Rough figures, taken from calculations and perturbed at random.

The approximate PBE0 data give the binding energy (positive if they attract) (La_Hf(+1) + H_i(+1) → La_Hf–H_i(+2)) for La on Hf's site next to interstitial H in HfZrO4 (Pc, an ordered alloy) (remark: the host may rearrange around La_Hf–H_i(+2); the host may rearrange around La_Hf(+1)) as 0.16 eV.
Entry for the Ga–N complex (Ga_Zr–N_O) in monoclinic zirconia (#14): approximate DFT-HSE06 binding energy (positive if they attract) (Fermi level at the conduction band's bottom) = 0.2 eV.
The short answer is that the approximate PBE0 binding energy (positive if they attract) (S_N(+1) + Si_B(-1) → S_N–Si_B(0)) for the S–Si complex (S_N–Si_B) in BN (boron nitride) (#216) is about 0.82 eV.
We report the approximate PBE0 binding energy (positive if they attract) (Mg_B(+1) + Si_B(+1) → Mg_B–Si_B(+2)) for Mg on B's site next to Si on B's site in h-BN (P63/mmc) as -0.02 eV.
Note that the approximate DFT-HSE06 binding energy (positive if they attract) (Al_Ti(-1) + Nb_Ti(+1) → Al_Ti–Nb_Ti(0)) for the Al–Nb complex (Al_Ti–Nb_Ti) in rutile titanium dioxide (remark: sensitive to the host's soft mode) is about -0.2 eV.
Entry for the Si–Si complex (Si_Al–Si_Al) in corundum (alumina): approximate DFT-HSE06 binding energy (positive if they attract) (Si_Al(+1) + Si_Al(+1) → Si_Al–Si_Al(+2)) = about -0.2 eV.
Question: For the F–N complex (F_O–N_O) in alpha-quartz germanium dioxide (#152) (remark: F_O–N_O(+1) has rearranged away from the named sites), what is the binding energy (positive if they attract) (F_O(+1) + N_O(0) → F_O–N_O(+1)) in approximate DFT-r2SCAN? Answer: 0.08 eV.
[approximate DFT-r2SCAN] The binding energy (positive if they attract) (F_O(+1) + N_O(+3) → F_O–N_O(+4)) for the F–N complex (F_O–N_O) in bixbyite indium oxide (#206) is about -1.2 eV.
